formula	symmetry	method	remark	result
TiAl3(112) (I4/mmm) on Ba3GeO(010) (Pnma)	-	ML-r2SCAN+rVV10 with HSE06 band edges	this method failed a lab check	n-type barrier height 0.60 eV
Th4HfGe3	I4/mcm	ML-r²SCAN	-	modulus of rigidity 42.7 GPa
CaMnRhGe2	I-4m2	ML-GGA-PBEsol	-	resistivity ρ at 300 K 44.6 μΩ-cm
Zr3In on AlGaN2(10-10)	-	ML-r²SCAN	-	γ_int -1.03 J/m^2
YMgZnIn2F9	C2/c	ML-r²SCAN	-	clamped-ion permittivity ε_∞ computed with the r2SCAN functional 2.95
BiSbO2S	P2_1/m	ML-G0W0 with spin-orbit coupling	-	predicted bandgap energy 2.16 eV
VSi-terminated V3Si(001) with a Na(110) overlayer	-	ML-r2SCAN+rVV10	this method failed a lab check	work of separation W_sep 1.32 J/m^2
Ba3LaW4Se9N3	Cm	ML-r²SCAN	without LO-TO splitting	highest optical phonon frequency at Γ 950 cm⁻¹